Estimates from a network trained on simulations for possibly hypothetical materials (not first-principles results).

[ML-r2SCAN+U] orthorhombic GaVO3 [Pnma]: bulk modulus = 221 GPa
[ML-r2SCAN+rVV10] a-ZrAlOxNy (Zr:Al = 77:23, O:N = 86:14) (remark: a learned potential made the glass): density = 5.1 g/cm³
[ML-HSE06 hybrid DFT] cubic cadmium(II) telluride [F-43m], Sc replacing Cd (ScCd) (remark: further charges may be stable): transition level above valence band (+1/0) = 1.6 eV
[ML-r2SCAN meta-GGA] orthorhombic PdSiSe3 [Pnnm]: bulk modulus = 18 GPa
[ML-r2SCAN+rVV10] triclinic La2In6Bi3Cl3O21 [P-1]: mean lattice thermal conductivity with one isotope of each element at 300 K by the Boltzmann equation in r2SCAN = 1.9 W/(m K)
[ML-r2SCAN+rVV10] (20-21) hexagonal Cs3Nd surface [P6_3/mmc]: work function = 2.1 eV
[ML-r2SCAN meta-GGA] Fe0.73B0.16P0.11 metallic glass (remark: a learned potential made the glass): formation energy = -0.1 eV/atom
[ML-DFT (PBEsol)] (001) tetragonal In2N surface [P-4m2]: work function = 3.9 eV
[ML-HSE06 hybrid DFT] CuGaSi2N4 [I-4], Cu vacancy (remark: further charges may be stable): transition level above valence band (0/-1) = 0.5 eV
[ML-r2SCAN meta-GGA] (031) orthorhombic CuMnHfSe4 surface [Imma]: surface energy = 0.5 J/m2
[an ML model of a dielectric-dependent hybrid + spin-orbit coupling] Ca0.5Pb0.5Zr0.25Hf0.75O3/SrZrO3 heterostructure grown on SrTiO3(001) (remark: this method failed a lab check): electron barrier from the first layer into the second = 0.0 eV
[ML-r2SCAN meta-GGA] (131) orthorhombic FePt5 surface [Cmmm]: work function = 5.4 eV